Task: estimate the ML-r²SCAN result for SnY6As2S3 (C2/m, No. 12).
Answer: formation energy -1.88 eV/atom

Q: What does ML-r²SCAN give for Zn4Cl8Si (I4/m, No. 87)?
A: The shear modulus is 6.2 GPa.

Q: What does ML-r2SCAN with HSE06's shift give for glassy Sn11As6Se77Te6 (remark: a learned potential made the glass; this method failed a lab check)?
A: The predicted Tauc gap is 1.23 eV.

Task: estimate the ML-r2SCAN+rVV10 result for glassy 34.3Al2O3-34.3SiO2-22.9GeO2-8.6Ta2O5 (mol%) (remark: a learned potential made the glass).
Answer: formation energy -2.84 eV/atom

Task: estimate the ML-r2SCAN with HSE06's shift result for amorphous Si83Sr17 oxide (remark: a learned potential made the glass; this method failed a lab check).
Answer: predicted Tauc gap 6.70 eV

Q: What does ML-r2SCAN+rVV10, quasi-harmonic to first order give for MgCuGe3N5 (P21/c, No. 14)?
A: The mean linear thermal expansion at 300 K by r2SCAN is 4.3 10⁻⁶/K.

Task: estimate the ML-r2SCAN+rVV10 with HSE06 band edges result for the tetragonal PtS(101)/cubic LaAlO3(100) heterojunction.
Answer: valence offset (film less substrate) 2.18 eV

Task: estimate the ML-r²SCAN result for the (010) surface of CsZnPO4 (Pna21).
Answer: surface energy 0.45 J/m2

Task: estimate the ML-r2SCAN+rVV10 result for TiVO7N (Imm2, No. 44).
Answer: bulk modulus 57 GPa

Task: estimate the ML model of a learned potential result for amorphous Ge24Si16Te50S10.
Answer: density 4.44 g/cm³

Q: What does ML-r²SCAN give for the V(Sr)[0] defect in NiTi2SrS12 (C2, No. 5) (Sr-rich growth conditions)?
A: The formation energy is 6.36 eV.

Q: What does ML-r²SCAN give for GaAsTe (Pnma, No. 62)?
A: The formation energy is -0.28 eV/atom.

Task: estimate the ML-r2SCAN+rVV10 result for glassy Si8Ge8In53S31 (remark: a learned potential made the glass).
Answer: density 5.30 g/cm³

Task: estimate the ML-HSE06 with spin–orbit coupling result for AlAs0.625P0.375/Zn0.1875Cd0.8125Se on GaAs(001) (remark: this method failed a lab check).
Answer: hole barrier from the first layer into the second 0.11 eV

Q: What does ML-r2SCAN+rVV10 give for MnRbIBr2(1 0 -1) surface (P21/m, No. 11) (from the bulk band edges)?
A: The ionization potential is 6.15 eV.

Q: What does ML-r2SCAN+U+rVV10 and HSE06 give for Fr2NaCoF6 (C2/m)?
A: The electronic permittivity is 2.40.